Machine-learning estimates, not calculations

| formula | method | remark | work of interfacial separation [J/m²] |
|---|---|---|---|
| monoclinic CoGe(001)/chalcopyrite CaGeN₂(001) junction | ML-estimated r2SCAN+rVV10 | this method failed a lab check: work of separation | 2.39 |
| TiSi₂(111) (Fddd)/tetragonal Na₂HgO₂(001) junction | ML-estimated r2SCAN+rVV10 | this method failed a lab check: work of separation | 0.83 |
| cubic RuAl(100)/stannite Cu₂CdGeTe₄(001) junction | ML-estimated r2SCAN+rVV10 | this method failed a lab check: work of separation | 3.26 |
| orthorhombic Hf₃AlN(001)/tetragonal Zr₃GeO₈(101) junction | ML-estimated r2SCAN+rVV10 | this method failed a lab check: work of separation | 2.71 |